## AgBi2Se3I in P21/m
ML-r²SCAN+rVV10 results
cohesive energy per atom with spin-orbit coupling (SOC): 2.63 eV per atom

## SrPd4SnP2 in P4/mmm
ML-r²SCAN results
cohesive energy per atom with spin-orbit coupling (SOC): 4.24 eV per atom

## YRh2Al2 in P4/nmm
ML-r²SCAN results
cohesive energy per atom with spin-orbit coupling (SOC): 5.33 eV per atom

## Sc2Hf2Ru3 in R-3m
ML-r²SCAN results
cohesive energy per atom with spin-orbit coupling (SOC): 6.07 eV per atom

## CoMn2S4 in Imma
ML-r²SCAN results
cohesive energy per atom with spin-orbit coupling (SOC): 4.01 eV per atom

## Y5SbTe3Se in Immm
ML-r²SCAN+rVV10 results
cohesive energy per atom with spin-orbit coupling (SOC): 4.99 eV per atom

## Cs2PtBr2Cl2 in Pmm2
ML-r²SCAN+rVV10 results
cohesive energy per atom with spin-orbit coupling (SOC): 3.26 eV per atom

## Na2Tl2IrO6 in C2/m
ML-r²SCAN results
cohesive energy per atom with spin-orbit coupling (SOC): 3.69 eV per atom

## CsNaHfSe3 in C2/c
ML-r²SCAN+rVV10 results
cohesive energy per atom with spin-orbit coupling (SOC): 4.22 eV per atom

## La2IrZn in P4/mmm
ML-r²SCAN results
cohesive energy per atom with spin-orbit coupling (SOC): 4.38 eV per atom

## FrYMg2In2Hg2Au2 in P-3m1
ML-r²SCAN+rVV10 results
cohesive energy per atom with spin-orbit coupling (SOC): 2.73 eV per atom

## Y6BiTe2Se3 in C2/m
ML-r²SCAN+rVV10 results
cohesive energy per atom with spin-orbit coupling (SOC): 5.08 eV per atom

## Mg2InIr9Rh12 in P212121
ML-r²SCAN results
cohesive energy per atom with spin-orbit coupling (SOC): 5.44 eV per atom

## Ni2AuIn in Fm-3m
ML-r²SCAN results
cohesive energy per atom with spin-orbit coupling (SOC): 3.80 eV per atom

## Sc4RhIn12 in Im-3m
ML-r²SCAN results
cohesive energy per atom with spin-orbit coupling (SOC): 3.22 eV per atom

## Ca2Ir2Rh in Immm
ML-r²SCAN results
cohesive energy per atom with spin-orbit coupling (SOC): 4.94 eV per atom

## Y3V6In15Ru3W26 in P4/mmm
ML-r²SCAN results
cohesive energy per atom with spin-orbit coupling (SOC): 5.50 eV per atom

## KNi(HF2)F4 in P-1
ML-r²SCAN results
cohesive energy per atom with spin-orbit coupling (SOC): 3.50 eV per atom

## AgZnIn4 in P4/mmm
ML-r²SCAN results
cohesive energy per atom with spin-orbit coupling (SOC): 2.26 eV per atom

## Au7Bi2SbAs2 in I4/mmm
ML-r²SCAN results
cohesive energy per atom with spin-orbit coupling (SOC): 3.06 eV per atom

## Sr2P2Se5 in Pnma
ML-r²SCAN results
cohesive energy per atom with spin-orbit coupling (SOC): 3.64 eV per atom

## Cs3RbHg4F12 in P2
ML-r²SCAN+rVV10 results
cohesive energy per atom with spin-orbit coupling (SOC): 3.00 eV per atom

## Na2BaS2 in Ibam
ML-r²SCAN+rVV10 results
cohesive energy per atom with spin-orbit coupling (SOC): 3.85 eV per atom

## Ta3Ni4In4 in Immm
ML-r²SCAN results
cohesive energy per atom with spin-orbit coupling (SOC): 4.63 eV per atom